Approximate values from a learned model:

Sr4AlGa3Ag8 (I212121)
functional: ML-r²SCAN
G-modulus: 19.8 GPa

SrPO4·H2O (C2/c)
functional: ML-r2SCAN+U
G-modulus: 27.3 GPa

orthorhombic Ca1 Ga2 O4 (Imma)
functional: ML-r²SCAN
G-modulus: 78 GPa

ThSn3O8 (R3)
functional: ML-r²SCAN
G-modulus: 72 GPa

cubic Al1 F1 Ge1 Sr1 (Pm-3m)
functional: ML-r2SCAN+rVV10
G-modulus: 37.5 GPa

triclinic N7 Ta3 Zr3 (P1)
functional: ML-GGA-PBEsol
G-modulus: 166 GPa

tetragonal F7 Fe1 Pb1 (I4_1/acd)
functional: ML-r2SCAN+rVV10
G-modulus: 29.4 GPa

Co24TaS50 (P-3m1)
functional: ML-r2SCAN+rVV10
G-modulus: 37.8 GPa

AgBAcS4 (Imma)
functional: ML-r²SCAN
G-modulus: 14.1 GPa

tetragonal In5 La4 Y1 (P4/mmm)
functional: ML-r²SCAN
G-modulus: 21.9 GPa

hexagonal Ca1 Cd1 Mg1 O3 (P6_3/mmc)
functional: ML-r²SCAN
G-modulus: 52 GPa

Cs2Mg(SeO4)2·6H2O Tutton's salt
functional: ML-r²SCAN
G-modulus: 8.8 GPa

monoclinic Mg2 Mn1 O6 W1 (C2/m)
functional: ML-r2SCAN+U
G-modulus: 62 GPa

Rb2TeBrClF4 (C2/c)
functional: ML-r²SCAN
G-modulus: 5.8 GPa

monoclinic Nb5 Ni7 Pd4 Pt5 (P2/c)
functional: ML-GGA-PBEsol
G-modulus: 98 GPa

Ba2BiScS5 (Cmc21)
functional: ML-r²SCAN
G-modulus: 25.5 GPa